Machine-learning estimates for real and hypothetical materials (not calculations).

Q: What does ML-r²SCAN give for BaLa9SnMo4O24 in P1, #1?
A: The m_e* is 12.9 m_0.

Q: What does ML-r2SCAN+rVV10 with HSE06 band edges give for 1L PtTe2/HfTe2 (remark: this method failed a lab check)?
A: The E_c − E_F at the interface is 0.85 eV.

Q: What does ML-r²SCAN give for TlSmHP3O10 in P-1, #2 (300 K)?
A: The lattice thermal conductivity κ_l in the absence of isotopic disorder is 1.00 W/m-K.

Task: estimate the ML-HSE06+SOC result for the In0.6875Al0.3125As0.625P0.375–In0.5Al0.5As0.875Sb0.125 heterointerface on GaSb(110) (remark: this method failed a lab check).
Answer: valence band offset of In0.6875Al0.3125As0.625P0.375 with respect to In0.5Al0.5As0.875Sb0.125 -0.13 eV

Task: estimate the ML-r²SCAN result for Ca3Lu2O6 in C2/m, #12.
Answer: G-modulus 71 GPa

Q: What does ML-r²SCAN give for the amorphous SiO2/HfO2 interface modified by a layer of cesium oxide (remark: a learned potential made the glass; this method failed a lab check; the HfO2 is largely crystalline)?
A: The V_t shift is -2.185 V.

Q: What does ML-r2SCAN+U give for CrO3 in Pnma, #62?
A: The predicted VBM–CBM gap is 2.20 eV.

Q: What does ML-r2SCAN+rVV10 give for ScYS3 in Pnma, #62?
A: The G-modulus is 39.0 GPa.